Calculated results with some random noise added

sapphire (Al2O3), La_Al–Si_Al center | approximate HSE06 | transition level ε(+3/+2) measured from the VBM: 0.47 eV